Crystal & Symmetry & Case & Method & IP [eV] \\
\hline
ThSe2Br2 & C2/m & (20-3) surface, from the bulk band edges & ML-r2SCAN+rVV10 & 6.15 \\
monoclinic Ba3CaAs2O9 (1 0 0) & C2/c & from the bulk band edges & ML-hybrid DFT (HSE06) & 6.40 \\
orthorhombic YCrO3 (1 2 1) & Pnma & from the bulk band edges & ML-r2SCAN+U & 5.92 \\
cubic Y3AgF10 (2 1 0) & Fm-3m & from the bulk band edges & ML-hybrid DFT (HSE06) & 7.64 \\
monoclinic NaInP2S7 (0 0 1) & C2 & from the bulk band edges & ML-hybrid DFT (HSE06) & 6.77 \\
CuIn2V3O8 & C2/m & (001) surface, from the bulk band edges & ML-DFT (r2SCAN) & 4.16 \\
orthorhombic Al2TaVN4 (0 0 1) & Pmmn & from the bulk band edges & ML-hybrid DFT (HSE06) & 3.73 \\
BaZn2As2 & P-3m1 & (10-11) surface, from the bulk band edges & ML-r2SCAN+rVV10 & 3.55 \\